Estimated by a model fitted to DFT

- C2/m Ni3Sn4(001) on Pm-3m TiIr3(100): ML-r2SCAN+rVV10 work of separation 3.85 J/m²
- Ce (111) coating on rock salt-type LiF (001): ML-r2SCAN+rVV10 (remark: this method failed a lab check: a work of adhesion's change between two substrates) work of separation 0.49 J/m²
- AlN (112̄0) (P6₃mc) on top of ScNiBi (110) (F4̄3m): ML-r2SCAN+rVV10 work of separation 1.63 J/m²
- MgCN₂ (011̄2) (R3̄m) on top of La₂O₃ (0001) (P3̄m1): ML-r2SCAN+rVV10 work of separation 1.02 J/m²
- TaB₂ (0001) (P6/mmm) on top of Zr (0001) (P6₃/mmc): ML-r2SCAN+rVV10 work of separation 6.68 J/m²
- I4/mcm Ta2Ni(110) on Fd-3m ZnGa2O4(100): ML-r2SCAN+rVV10 (remark: this method failed a lab check: work of separation) work of separation 4.1 J/m²
- Tm (0001) (P6₃/mmc) on top of YGa₂ (101̄1) (P6/mmm): ML-r2SCAN+rVV10 work of separation 2.5 J/m²
- Ta₃Al₂C (100) (P4₁32) on top of MgAg (100) (Pm3̄m): ML-r2SCAN+rVV10 work of separation 2.63 J/m²
- Ti₃AlC (100) (Pm3̄m) on top of Pt₂Si (112) (I4/mmm): ML-r2SCAN+rVV10 work of separation 3.55 J/m²
- Pmmn RuB2(001) on Imm2 Cu2SnTe3(101): ML-r2SCAN+rVV10 work of separation 2.33 J/m²
- NbAs (001) (I4₁md) on top of SmRh (111) (Pm3̄m): ML-r2SCAN+rVV10 work of separation 3.5 J/m²
- NiSi (001) (Pnma) on top of TbTe (100) (Fm3̄m): ML-r2SCAN+rVV10 work of separation 1.56 J/m²
- TaB₂ (0001) (P6/mmm) on top of Li₃Sb (111) (Fm3̄m): ML-r2SCAN+rVV10 (remark: this method failed a lab check: work of separation) work of separation 1.6 J/m²
- ScPt (110) (Pm3̄m) on top of NiAs (101̄1) (P6₃/mmc): ML-r2SCAN+rVV10 work of separation 2.56 J/m²
- YB₄ (110) (P4/mbm) on top of Mo₂GaC (0001) (P6₃/mmc): ML-r2SCAN+rVV10 work of separation 4.58 J/m²
- SrMg (110) (Pm3̄m) on top of LaSn₃ (110) (Pm3̄m): ML-r2SCAN+rVV10 work of separation 1.52 J/m²
- Ni₃Si (100) (Pm3̄m) on top of SrMg₂Bi₂ (0001) (P3̄m1): ML-r2SCAN+rVV10 (remark: this method failed a lab check: work of separation) work of separation 2.2 J/m²
- P63/mmc Zr(0001) on R-3c CaCO3(10-14): ML-r2SCAN+rVV10 (remark: this method failed a lab check: work of separation) work of separation 1.11 J/m²
- AuI (001) (P4₂/ncm) on top of Si₃Ge (210) (P4̄m2) [diamond structure (310)]: ML-r2SCAN+rVV10 work of separation 0.4 J/m²
- Ti₂GaN (101̄1) (P6₃/mmc) on top of LaSe (100) (Fm3̄m): ML-r2SCAN+rVV10 work of separation 1.49 J/m²
- CoSi₂ (111) (Fm3̄m) on top of NbBO₄ (100) (I4₁/amd): ML-r2SCAN+rVV10 (remark: this method failed a lab check: work of separation) work of separation 1.51 J/m²
- Sr₄As₂O (001) (I4/mmm) on top of Ca₂Si (001) (Pnma): ML-r2SCAN+rVV10 work of separation 0.86 J/m²
- Fm-3m MgS(100) on P21/c ZrO2(110): ML-r2SCAN+rVV10 work of separation 1.38 J/m²
- ZrO₂ (100) (Pca2₁) on top of MnTiO₃ (101̄4) (R3̄): ML-r2SCAN+rVV10 work of separation 1.85 J/m²
- C2/c Ta6S(100) on P3221 SiO2(10-10): ML-r2SCAN+rVV10 (remark: this method failed a lab check: work of separation) work of separation 3.03 J/m²
- TaO₂ (100) (P4₂/mnm) on top of ScAlN₂ (010) (Pmc2₁) [wurtzite (10-10)]: ML-r2SCAN+rVV10 (remark: this method failed a lab check: work of separation) work of separation 2.57 J/m²
- BaAg₂ (011) (Imma) on top of ZnGa₂O₄ (111) (Fd3̄m): ML-r2SCAN+rVV10 (remark: this method failed a lab check: work of separation) work of separation 2.48 J/m²
- BP (100) (F4̄3m) on top of Ba₂ZrO₄ (001) (I4/mmm): ML-r2SCAN+rVV10 work of separation 1.34 J/m²
- TaO₂ (101) (P4₂/mnm) on top of Pd (110) (Fm3̄m): ML-r2SCAN+rVV10 work of separation 3.36 J/m²
- LiPb (112̄0) (R3̄m) on top of Cr (111) (Im3̄m): ML-r2SCAN+rVV10 work of separation 2.08 J/m²
- NdB₆ (111) (Pm3̄m) on top of ZrH₂ (101) (I4/mmm): ML-r2SCAN+rVV10 work of separation 2.03 J/m²
- P-6m2 TaN(10-11) on Cmcm La3TaO7(001): ML-r2SCAN+rVV10 (remark: this method failed a lab check: work of separation) work of separation 2.98 J/m²